According to ML-r2SCAN+rVV10, monoclinic Sn$_{3}$SeS$_{3}$ (P2$_{1}$/m) has a bulk modulus B of 27.6 GPa. According to ML-DFT-r2SCAN, Sc5Ru19P12 (P-62m) has a bulk modulus B of 234 GPa. According to ML-DFT-r2SCAN, rhombohedral Si$_{2}$O$_{3}$(CN$_{2}$) (R32) has a bulk modulus B of 42.5 GPa. According to ML-r2SCAN+rVV10, hexagonal Zr$_{10}$Sn$_{3}$Sb$_{3}$ (P$\bar{6}$2m) has a bulk modulus B of 119 GPa.